Surrogate-model predictions

| Crystal | Theory | Remark | Work of separation [J/m²] |
|---|---|---|---|
| Cu2HgSiSe4(010)/CeO2(111) interface | estimated r²SCAN+rVV10 | - | 0.65 |
| ZrB2(0001)/InTe(111) interface | estimated r²SCAN+rVV10 | - | 2.7 |
| Li2S(111)/BiPO4(0001) interface | estimated r²SCAN+rVV10 | - | 0.8 |
| interface between Hf(0001) and Y2SiO5(001) | estimated r²SCAN+rVV10 | this method failed a lab check: a work of adhesion's change between two substrates | 1.8 |